Throughout this document, values are a machine-learned model's estimates of what the named functional would produce, not calculations or measurements. Some random noise has been added.

Property: pairwise binding energy; system: Pd on the In sublattice and substitutional Mg on the In site on neighbouring sites in zinc-blende InP (remark: all defects neutral); ML-estimated HSE06 value: 0.1 eV.
The table lists the ML-estimated r2SCAN relaxed separation energy per unit area for an interface holding Cl at an areal density of 12.6 nm^-2 between Rh(111) and HfO2(001) (baddeleyite structure) (remark: not checked against measurements) as 0.6 J/m².
[ML-estimated r2SCAN+rVV10] The relaxed work of separation (impurity left on the energetically preferred surface) for Ir(001) deposited over B at an areal density of 6.2 nm^-2 on rock salt-type TiN(001) (remark: this method has passed no lab check, and failed one on pairs that react) is about 2.8 J/m².
The pair binding energy that ML-estimated HSE06 assigns to a pair of adjacent defects in SnO2 comprising La substituting for Sn and one vanadium atom in an interstitial position (remark: all defects neutral) is 4.0 eV.
Property: binding energy (separated minus paired, all defects neutral); system: Se substituting for N and the Ga_Si substitutional defect in adjacent positions in the β-Si3N4 lattice; ML-estimated HSE06 value: 5.2 eV.
Evaluating the complex binding energy (sum of the two neutral formation energies minus that of the neutral pair) for silicon with the O_Si substitutional defect sitting right next to a single Ca atom replacing Si with ML-estimated HSE06 gives 3.61 eV.
According to ML-estimated r2SCAN, the interface segregation energy for one Ag atom in an interstitial position at the plane of contact between VGe2 and Si(001) (remark: an idealized interface) equals about -2.2 eV.
The ML-estimated HSE06 result for the pair binding energy (neutral charge states, negative if unbound) of a vacancy on the Ge sublattice immediately neighbouring C occupying one Ge site in SiGe is -0.1 eV.
In the ML-estimated r2SCAN description of the Ti2In5/Si(111) interface with one B atom in place of a host Si atom (remark: an idealized interface), the best-site segregation energy (interface minus semiconductor interior) is -0.9 eV.
With ML-estimated HSE06, the pair stabilization energy (energy saved by combining two neutral defects into a neutral complex) for the 1NN complex of the Nb_i defect with the Ag interstitial in Ge (Fd-3m) is 0.82 eV.
The pair binding energy (neutral charge states, negative if unbound) that ML-estimated HSE06 assigns to a single Cl interstitial next to a single Cl interstitial in MoS2 (P63/mmc) is 0.85 eV.
Evaluating the interstitial detachment energy (cost of moving the added interstitial far from the cluster, all species neutral) for the Ti interstitial trapped by a vacancy with three B on neighbouring lattice sites in germanium with ML-estimated HSE06 gives 4.19 eV.
Our ML-estimated HSE06 estimate of the binding energy (neutral pair relative to its separate neutral parts, positive if bound) for a single Cu interstitial paired with an extra Zn atom between lattice sites at nearest-neighbour distance in Si (Fd-3m) is 0.76 eV.
For the Ru interstitial at the interface between La (fcc) and Si(110) (remark: an idealized interface), the best-site segregation energy at the ML-estimated r2SCAN level of theory is -3.0 eV.
When the Mg_Si substitutional defect placed at the amorphous Ta0.7Ga0.3O2.2-on-Si(001) interface (remark: an idealized interface; a learned potential made the glass) is treated with ML-estimated r2SCAN, the interface segregation energy (referenced to the dopant inside the semiconductor, negative if the best interface site attracts it) is -2.85 eV.
